Properties predicted by machine learning for known or invented materials (not calculations)

CsMg2Zn2B3N6 [P1, triclinic] | ML-r2SCAN | rigidity modulus: 29.3 GPa
intermetallic Sc4Fe3Ba16 [P4/mmm, tetragonal] | ML-r2SCAN | rigidity modulus: 7.5 GPa
Li9NS3 [Pm-3m] | ML-r2SCAN | rigidity modulus: 42.7 GPa
Ru2Si2O7 [Fd-3m, cubic] | ML-r2SCAN | rigidity modulus: 172 GPa